Compound & Space group & Case & Theory & Remark & Result \\
\hline
erbium oxyfluoride & P4/nmm, #129 & interstitial Ru, in the growth limit that most favours this defect & ML-r2SCAN with HSE06 band edges & further charges may be stable & formation energy with Fermi level in mid gap 5.5 eV \\
VFeSb (110) covered by trigonal La2O3 (0001) & - & - & ML-r2SCAN+rVV10 with HSE06 band edges & - & valence offset (film less substrate) -2.9 eV \\
Rh (001) in contact with Mo2C (110) & - & - & ML-r2SCAN+rVV10 & this method failed a lab check & work of separation 5.0 J/m² \\
Rb4YSi2Sb3O12 & C2/c & - & ML-r²SCAN & - & predicted band gap 3.7 eV \\
melt-quenched amorphous As41Te6Se53 & - & - & ML-r2SCAN+rVV10 & a learned potential made the glass & density 4.5 g/cm³ \\
Li12Y3Sc9Ta6Mo & R-3m, #166 & - & ML-r²SCAN & - & shear modulus 21 GPa \\
a-SiO2/a-HfO2 heterostructure with a ternary oxide interlayer of 75 cation% Ba and 25 cation% Ag & - & - & ML-r²SCAN & a learned potential made the glass; this method failed a lab check; the HfO2 is largely crystalline & threshold shift -1.34 V \\
CdZn4TeSe4 & C2/c, #15 & (001) slab & ML-r²SCAN & - & surface energy 0.4 J/m2 \\
IrSn2 on β-Ga2O3(100) & - & - & ML-r2SCAN with HSE06 band edges & this method failed a lab check & electron barrier 0.6 eV \\
CH3N5 & P212121, #19 & - & ML-r2SCAN+rVV10 & - & hole mass 9 m_e \\
Li4UO5 & I4/m, #87 & (110) slab, from the bulk band edges & ML-r²SCAN & - & ionization energy 5.7 eV \\
a-SiO2/a-HfO2 heterostructure with a ternary oxide interlayer of 75 cation% Zr and 25 cation% P & - & - & ML-r²SCAN & a learned potential made the glass; this method failed a lab check; the HfO2 is largely crystalline & threshold shift -0.18 V \\
Mn6FeF & Pm-3, #200 & (110) slab & ML-r²SCAN & - & work function 3.8 eV \\
melt-quenched amorphous 38.9Ga2O3·61.1SnO2 & - & - & ML-r2SCAN+rVV10 & a learned potential made the glass & Young's modulus 130 GPa \\
interface of CdTe with CdSe on a (110) InP substrate & - & - & ML-HSE06 + SOC & this method failed a lab check & hole barrier from the first layer into the second 1.1 eV \\
Ga11Ni21SnPd5 & P4mm, #99 & - & ML-r²SCAN & - & bulk modulus 187 GPa \\